Machine-learning estimates, not calculations

Q: What does surrogate HSE06 give for the nearest-neighbour pair of Zr at a site normally held by Hf and the Ni interstitial in monoclinic HfO2?
A: The association energy for Zr_Hf(0) + Ni_i(+3) → Zr_Hf–Ni_i(+3) is 0 eV.

Task: estimate the ML-estimated HSE06 result for the N_Si-Sc_Si pair in diamond cubic Si (Fd-3m).
Answer: binding energy associated with N_Si(0) + Sc_Si(-1) → N_Si–Sc_Si(-1) 1.45 eV

Task: estimate the ML-predicted HSE06 result for Cl in place of one O atom paired with substitutional Sc on the Al sublattice in α-Al2O3.
Answer: charge-neutral pair binding energy 1.13 eV

Q: What does ML-predicted HSE06 give for the Au_C-Cl_C complex in 4H-SiC (P63mc)?
A: The binding energy for all-neutral constituents is 3.61 eV.

Q: What does ML-predicted HSE06 give for Na on Si's site next to interstitial Cu in low quartz (SiO2)?
A: The defect-pair binding energy for Na_Si(-3) + Cu_i(+1) → Na_Si–Cu_i(-2) is 3.42 eV.